Machine-learning estimates, not calculations

With ML-predicted HSE06, we obtain for substitutional Ca on the In site in the first coordination shell of the C-on-O substitution in bixbyite In2O3 a binding energy (Fermi level at mid-gap) of 3.18 eV.